# Learned estimates of DFT results for real and hypothetical materials (not calculations)

Within ML-r2SCAN, tetragonal V6CrIr (I4/mmm) is found to have a plasma frequency of 4.85 eV.
a-HfO2-SiO2-La2O3 (24.9 mol% SiO2 and 8.1 mol% La2O3, balance HfO2) was studied in ML-r2SCAN+rVV10 (remark: a learned potential made the glass), where its formation energy per atom (E_form) equals -3.56 eV per atom.
A (21-30) slab of hexagonal Rb3Pd3Be2 (P-62m) was studied in ML-r2SCAN, where its γ_surf equals 0.28 J/m2.
monoclinic Cs2KSr2UGa4Te2 (C2/m) was studied in ML-r2SCAN+rVV10, where its bulk elastic modulus equals 22.9 GPa.